Estimates, from a fitted model

# ML-estimated refractive index; ML-estimated room-temperature thermal conductivity [W/(m K)]; ML-estimated band gap [eV]; ML-estimated formation enthalpy [eV/atom]; ML-estimated volume per atom [Å³]
Rb2Fe2W3O12 [P213]: 1.86 1.8 2.24 -2.1 16.52
BaCd2Se3: 2.49 0.9 2.25 -1.3 28.8
Mg3(BiO3)2: 2.14 2.8 3.16 -2.2 13.30
MnC3: 2.91 29 1.76 0.27 9.62
Y(SeO3)F: 1.74 2.3 4.87 -2.6 15.14
Cd3W3Te4Ag4O23: 2.14 0.8 3.29 -1.4 14.28
WRu2O6: 2.00 10 0.70 -1.5 10.75
Zn3Tl2H12O12: 1.72 1.8 3.26 -1.1 9.88
YScGe2Se7: 2.89 1.0 1.43 -1.1 25.6
Mn0.48Cd0.52Te: 2.67 1.9 2.08 -0.50 32.4
PbFBr0.7I0.3: 2.26 0.52 3.19 -1.6 23.7
FeH4(BrO)2: 1.75 1.7 3.30 -1.0 13.76
SnH8N2F6: 1.44 2.0 6.89 -1.4 8.80
Cs2Mn2Cr3O12: 2.09 2.0 1.18 -2.0 17.08
LiAlH2TiO5 [Imma]: 1.84 2.7 4.07 -2.5 9.20
Zn2ZrH2O5: 1.84 2.7 4.41 -2.1 10.98
Cs1.2K0.8CoCl4: 1.58 0.8 3.73 -1.8 30.6
Ba3Sb8O21: 1.84 4.6 3.51 -2.0 15.12
AuKLi2N2: 2.36 2.4 1.83 -0.33 15.66
N2H12ZnBr4O2: 1.67 1.0 5.08 -0.8 12.95
Cs5BeTe2Cl15: 1.79 0.38 2.97 -1.6 31.3
SrRh2F8: 1.67 1.5 2.86 -2.5 13.47
VAgHg2O4 [Pbam]: 2.52 1.6 2.10 -1.2 14.93
Zn(SbH6)H: 2.04 2.4 3.86 0.25 13.16